ML-r2SCAN meta-GGA gives a (0001)-oriented surface of IrFe$_2$YB$_2$ (R$\bar{3}$m) an adsorption energy E$_{ads}$ of F at the r2SCAN level of -2.50 eV.
ML-RPBE gives a (110)-oriented surface of PtLuSi (F$\bar{4}$3m) a RPBE adsorption energy of OOH of 2.01 eV.
an ML model of the study of adsorption in HSE06+D4 (starting from r2SCAN+rVV10's structures) predicts that a (001)-oriented surface of Y$_6$PSe$_5$ (C2/m) has an adsorption energy ΔE_H calculated with HSE06+D4 of -0.93 eV.
ML-RPBE predicts that a (101)-oriented surface of C$_{10}$H$_6$CrO$_5$ (P$\bar{4}$m2) has a DFT (RPBE) adsorption energy for N* of 1.54 eV.